Estimates, from a fitted model

# ML-estimated band gap [eV]; ML-estimated static dielectric constant; ML-estimated volume per atom V₀ [Å³/atom]; ML-estimated formation enthalpy per atom [eV/atom]
CoO₈SeV₂: 1.78 12.4 12.74 -1.8
Ag3SBr0.6I0.4: 1.03 15.3 22.6 -0.23
Cu₃Bi₆O₀.₂S₉.₈I: 0.72 43.9 23.8 -0.38
Be₀.₀₄Zn₀.₉₆O: 3.36 8.3 11.85 -1.8
Li3Cu(GaO2)5: 3.05 9.6 10.48 -2.1
Ca₂C(NI)₂ (#12): 4.50 7.4 24.8 -1.2
NdCuSeO: 2.65 18.2 17.50 -2.2
Er₂Ti₁.₉₅Sn₀.₀₅O₇: 3.60 83 11.59 -3.6
AgB₂S₃.₉₈Se₀.₀₂O₁₆: 2.36 5.3 12.72 -1.5
KSb0.25Ag0.75: 1.40 11.1 33.7 -0.25
ZnSi0.85Ge0.15P2: 2.07 11.3 19.18 -0.41
Ag₅P(Se₂Cl)₂: 2.25 11.8 23.2 -0.33
LaCoSeO: 0.96 21.6 18.15 -2.1
Cs₂WCl₄.₈₅O₁.₁₅ (#225): 1.25 6.3 29.0 -1.8
NaNbS₂O₇: 3.52 12.4 13.70 -1.9
S₀.₁₅Te₀.₈₅: 0.62 32.4 32.0 -0.01
BeTl₂GeS₄: 2.48 21.5 22.9 -0.63
Sr₂PbMoS₆: 1.76 19.5 24.9 -1.3
HgAsS₃ (#148): 2.19 21.0 23.5 -0.17
LiNb₃Mo₂O₁₂: 1.41 31.4 11.56 -2.6
GaN₀.₈₆As₀.₁₄: 2.25 10.9 12.70 -0.59
EuMn₂Bi₂: 0.16 17.3 29.4 -0.41
P₃Cl₄O₄N₅: 4.42 3.97 17.95 -0.73
CuPd₂S₃: 0.80 15.2 17.31 -0.35
InAgSb4Se8: 0.97 58 26.4 -0.29
AlN0.88As0.12: 4.51 10.1 11.60 -1.5
Si₀.₉₇Ni₀.₀₃: 0.83 14.4 19.22 -0.02
Li₀.₂₅Na₀.₇₅FeO₂: 2.18 14.7 11.23 -1.8
Rb2Sc3NiF13: 5.89 7.1 14.85 -3.7
Sr₂ZnSe₃: 2.80 11.6 27.0 -1.8
Ca₂NiO₈V₂: 2.28 10.3 12.63 -2.6
RbMgP: 1.83 10.5 27.0 -0.80